ML estimates for real and hypothetical materials:

La$_{3}$RuPd$_{2}$ [P4/mmm, no. 123] by ML-r2SCAN meta-GGA → estimated band-gap energy 0.00 eV
H$_{9}$C$_{5}$BrN$_{4}$O$_{2}$ [Cc, no. 9] by ML-r²SCAN+rVV10 → estimated band-gap energy 3.35 eV